Values estimated by a neural network for known or invented materials

Calculations on Hg0.5625Zn0.4375S/Al0.125Ga0.875As0.375Sb0.625 on GaAs(001) with ML-HSE06 + SOC (remark: this method failed a lab check) yield a barrier height for holes going from Hg0.5625Zn0.4375S to Al0.125Ga0.875As0.375Sb0.625 of -1.6 eV. With ML-HSE06 + SOC, we obtain for In0.1875Al0.0625Ga0.75As/AlAs0.3125P0.6875, pseudomorphic on GaAs(001) (remark: this method failed a lab check) a barrier height for holes going from In0.1875Al0.0625Ga0.75As to AlAs0.3125P0.6875 of 0.8 eV. With ML-HSE06 + SOC, we obtain for CdSe0.3125Te0.6875/In0.6875Al0.3125As0.5Sb0.5, pseudomorphic on GaSb(001) (remark: this method failed a lab check) a barrier height for holes going from CdSe0.3125Te0.6875 to In0.6875Al0.3125As0.5Sb0.5 of -0.4 eV. With ML-HSE06 + SOC, we obtain for In0.1875Al0.3125Ga0.5As/In0.75Al0.25As0.9375Sb0.0625, pseudomorphic on GaP(001) (remark: this method failed a lab check) a barrier height for holes going from In0.1875Al0.3125Ga0.5As to In0.75Al0.25As0.9375Sb0.0625 of -0.3 eV.